ML estimates for real and hypothetical materials (not simulated directly):

According to ML-r2SCAN meta-GGA, Mn2Zn3N3 [R-3m] has a magnitude of the spin polarization at the Fermi level of 0.1 %.

According to ML-r2SCAN meta-GGA, FeCrCa2O6 [Fm-3m] has a magnitude of the spin polarization at the Fermi level of 88.0 %.